# Estimates from a network trained on simulations for possibly hypothetical materials

According to ML-r2SCAN meta-GGA, Li2MgTiNb2W3O18 in P1, triclinic (remark: without LO-TO splitting) has a maximum zone-center phonon frequency (no LO-TO splitting) of 975 cm-1. According to ML-r2SCAN+rVV10, MnTa2Se4S2 in R3m, rhombohedral (remark: without LO-TO splitting) has a maximum zone-center phonon frequency (no LO-TO splitting) of 353 cm-1. At the ML-r2SCAN+rVV10 level, C8H8BrNO2 in P21, monoclinic (remark: without LO-TO splitting) shows a maximum zone-center phonon frequency (no LO-TO splitting) of 3258 cm-1. According to ML-r2SCAN+U, Ba2PuO5 in C2/c, monoclinic (remark: without LO-TO splitting) has a maximum zone-center phonon frequency (no LO-TO splitting) of 704 cm-1. According to ML-r2SCAN+rVV10, Al4Cu4I3Br9Cl4 in P312, trigonal (remark: without LO-TO splitting) has a maximum zone-center phonon frequency (no LO-TO splitting) of 496 cm-1. According to ML-r2SCAN+U, Hg2Ni(OH)6 in P21/c, monoclinic (remark: without LO-TO splitting) has a maximum zone-center phonon frequency (no LO-TO splitting) of 3537 cm-1. According to ML-r2SCAN meta-GGA, Be2Ni3O8 in R-3m, rhombohedral (remark: without LO-TO splitting) has a maximum zone-center phonon frequency (no LO-TO splitting) of 854 cm-1. According to ML-r2SCAN+U, FeCrO2F2 in Pmm2, orthorhombic (remark: without LO-TO splitting) has a maximum zone-center phonon frequency (no LO-TO splitting) of 705 cm-1. At the ML-r2SCAN+U level, BiMg2BP2O10 in P21/m, monoclinic (remark: without LO-TO splitting) shows a maximum zone-center phonon frequency (no LO-TO splitting) of 1243 cm-1. At the ML-r2SCANh level, Bi4SiSe7 in P-3m1, trigonal (remark: without LO-TO splitting) shows a maximum zone-center phonon frequency (no LO-TO splitting) of 239 cm-1. At the ML-r2SCAN meta-GGA level, Cu2InAlS4 in I-4 (remark: without LO-TO splitting) shows a maximum zone-center phonon frequency (no LO-TO splitting) of 424 cm-1. At the ML-r2SCAN meta-GGA level, Sr2Zn2O2TeSe in P3m1, trigonal (remark: without LO-TO splitting) shows a maximum zone-center phonon frequency (no LO-TO splitting) of 589 cm-1. According to ML-r2SCAN meta-GGA, CsHgBS3 in Cc, monoclinic (remark: without LO-TO splitting) has a maximum zone-center phonon frequency (no LO-TO splitting) of 886 cm-1. According to ML-r2SCAN meta-GGA, RbSO3F in P21/c (remark: without LO-TO splitting) has a maximum zone-center phonon frequency (no LO-TO splitting) of 1302 cm-1. According to ML-r2SCAN meta-GGA, PrZr2TeH3O10 in Cmc21, orthorhombic (remark: without LO-TO splitting) has a maximum zone-center phonon frequency (no LO-TO splitting) of 3649 cm-1. According to ML-r2SCAN meta-GGA, Rb2Zn3(SeO3)4 in C2/c, monoclinic (remark: without LO-TO splitting) has a maximum zone-center phonon frequency (no LO-TO splitting) of 859 cm-1. According to ML-r2SCAN meta-GGA, BiAlO3 in Pmc21, orthorhombic (remark: without LO-TO splitting) has a maximum zone-center phonon frequency (no LO-TO splitting) of 751 cm-1. According to ML-r2SCAN+rVV10, Sr3Hf8Zr4Sc6S36 in Pm (remark: without LO-TO splitting) has a maximum zone-center phonon frequency (no LO-TO splitting) of 390 cm-1. At the ML-r2SCAN meta-GGA level, Ge2O3Se in C2, monoclinic (remark: without LO-TO splitting) shows a maximum zone-center phonon frequency (no LO-TO splitting) of 840 cm-1. According to ML-r2SCAN+rVV10, W2MoS6 in R3, rhombohedral (remark: without LO-TO splitting) has a maximum zone-center phonon frequency (no LO-TO splitting) of 459 cm-1. According to ML-r2SCAN meta-GGA, LiV3Co4Sb4 in I-42m, tetragonal (remark: without LO-TO splitting) has a maximum zone-center phonon frequency (no LO-TO splitting) of 346 cm-1. At the ML-r2SCAN+U level, zinc metavanadate (ZnV2O6) in C2/c, monoclinic (remark: without LO-TO splitting) shows a maximum zone-center phonon frequency (no LO-TO splitting) of 997 cm-1. According to ML-r2SCAN meta-GGA, Gd8TiIn16Si2O42 in Cm, monoclinic (remark: without LO-TO splitting) has a maximum zone-center phonon frequency (no LO-TO splitting) of 823 cm-1. At the ML-r2SCAN meta-GGA level, YIn4N5 in R-3m, rhombohedral (remark: without LO-TO splitting) shows a maximum zone-center phonon frequency (no LO-TO splitting) of 600 cm-1.